Crystal & Symmetry & Theory & Plasma energy ħω_p [eV] \\
\hline
Sr6ZrScZn4Ag8 & C2/m & ML-r2SCAN & 2.63 \\
MgPtZn14 & Amm2 & ML-r2SCAN & 6.59 \\